Please note that all values here are machine-learned estimates of the indicated method's results, not actual calculations or measurements. Some random noise has been added.

If you need the defect-pair binding energy for Cl on the F sublattice and one Mn atom in an interstitial position in adjacent positions in the CaF2 (Fm-3m) lattice (remark: all defects neutral), ML-HSE06 gives 0.2 eV.
At the ML-r2SCAN level, the interfacial segregation energy for an interface between ZrSi and Si(110) containing Co at an interstitial site (remark: an idealized interface) is -2.8 eV.
If you need the binding energy (energy released when two neutral defects form a neutral pair) for monoclinic HfO2 with a single F interstitial sitting right next to an interstitial Pd atom, ML-HSE06 gives 3.3 eV.
ML-HSE06 puts the interstitial binding energy (relative to the existing neutral cluster and a distant neutral interstitial, positive if bound) for an extra W atom between lattice sites trapped by a vacancy whose nearest neighbours include two Zn in Si (Fd-3m) at 2.4 eV.
The ML-r2SCAN+rVV10 functional places the relaxed interfacial work of separation for Cu(111) on Ta-ended Ta2N(0001) (ε-Fe2N structure) with O at 0.62 monolayer coverage where the two meet (remark: this method has passed no lab check, and failed one on pairs that react) at 0.9 J/m2.
We consider the Al3Sc(111)/SiC(11-20) (4H structure) junction incorporating N at 9.3 atoms per nm² (remark: this method failed its lab check), for which the ML-r2SCAN+rVV10 relaxed work of adhesion is 2.5 J/m².
Modelling a single Mg atom replacing Si where Ca5Ge3 meets Si(001) (remark: an idealized interface) with ML-r2SCAN, one finds that the segregation energy (dopant energy at the best interface site minus that inside the semiconductor) is -2.5 eV.
[ML-HSE06] The pair binding energy for a single Ba atom replacing Ti paired with the C interstitial at nearest-neighbour distance in TiO2 (I41/amd) (remark: all defects neutral) is 2.4 eV.
